Machine-learning estimates, not calculations

PbS (110)/Al5C3N (0001) stack by ML-predicted r2SCAN+rVV10 -> interfacial work of separation 0.72 J/m2
film of Ce (111) on Y-terminated YB2 (0001) by ML-predicted r2SCAN+rVV10 (remark: this method has passed no lab check, and failed one on pairs that react) -> interfacial work of separation 1.79 J/m2
Pd3S (001)/CaTiO3 (001) stack by ML-predicted r2SCAN+rVV10 (remark: this method failed a lab check: work of separation) -> interfacial work of separation 1.09 J/m2
I-42m Cu2ZnSiTe4(001) on R-3m TlBiS2(10-14) by ML-predicted r2SCAN+rVV10 -> interfacial work of separation 0.53 J/m2